Machine-learning estimates, not calculations

When orthorhombic Ag<sub>3</sub>Sn(100)/rhombohedral B<sub>6</sub>P(0001) is calculated with ML-predicted r²SCAN+rVV10 (remark: this method failed a lab check: work of separation), the work of separation (WoS) is 2.5 J/m².

We ran ML-predicted r²SCAN+rVV10 on rhombohedral Ni<sub>3</sub>Se<sub>2</sub>(10-11)/tetragonal CoGa<sub>3</sub>(001) and found that its work of separation (WoS) is 2.1 J/m².

When cubic NaBr(100)/cubic ZnSe(100) is calculated with ML-predicted r²SCAN+rVV10, the work of separation (WoS) is 0.4 J/m².

When Mo(110) on CoSi2(111) (fluorite structure) is calculated with ML-predicted r²SCAN+rVV10 (remark: this method has passed no lab check, and failed one on pairs that react), the interfacial cleavage energy is 4.4 J/m².

When orthorhombic CdP<sub>2</sub>(100)/4H SiC(11-20) is calculated with ML-predicted r²SCAN+rVV10, the work of separation (WoS) is 1.2 J/m².

When tetragonal Sn(100)/rhombohedral CuRhO<sub>2</sub>(01-12) is calculated with ML-predicted r²SCAN+rVV10 (remark: this method failed a lab check: work of separation), the work of separation (WoS) is 2 J/m².

We ran ML-predicted r²SCAN+rVV10 on rhombohedral MoB<sub>2</sub>(10-14)/trigonal CaI<sub>2</sub>(0001) (remark: this method failed a lab check: work of separation) and found that its work of separation (WoS) is 0.4 J/m².

We ran ML-predicted r²SCAN+rVV10 on Pm-3m TiTc(110) on Fm-3m ZrN(100) and found that its work of separation (WoS) is 3.1 J/m².

We ran ML-predicted r²SCAN+rVV10 on Pm-3m LaSn3(111) on Fm-3m Co2FeGa(111) and found that its work of separation (WoS) is 3 J/m².

When Pnma PtSi(101) on Im-3m V(111) is calculated with ML-predicted r²SCAN+rVV10, the work of separation (WoS) is 4.6 J/m².

When Fm-3m RbF(100) on P-4m2 InGaP2(100) [zincblende (110)] is calculated with ML-predicted r²SCAN+rVV10, the work of separation (WoS) is 0.4 J/m².

When cubic OsSi(100)/hexagonal CaIn<sub>2</sub>P<sub>2</sub>(0001) is calculated with ML-predicted r²SCAN+rVV10, the work of separation (WoS) is 2.6 J/m².